Machine-learning estimates, not calculations

ML-predicted r²SCAN+rVV10 run on Ti₃AlC₂ (0001) deposited on IrSi (010) finished: work per unit area to separate the interface into two free surfaces = 4.9 J m-2
ML-predicted r²SCAN+rVV10 run on Al₅C₃N (0001) deposited on CaS (100) finished: work per unit area to separate the interface into two free surfaces = 0.58 J m-2
ML-predicted r²SCAN+rVV10 run on Li₂O (111) deposited on SrZnO₂ (001) finished: work per unit area to separate the interface into two free surfaces = 0.98 J m-2
ML-predicted r²SCAN+rVV10 run on Hf₃Si₂ (110) deposited on HfS₃ (001) (remark: this method failed a lab check: work of separation) finished: work per unit area to separate the interface into two free surfaces = 4.18 J m-2